Estimates, from a fitted model

In what follows, the ML-estimated lattice parameter a of Na2NiSn3Te8 (Fd-3m) is taken as 11.05 Å.

YHf3F15 (R3m)? ML-estimated lattice constant a is 0.866 nm.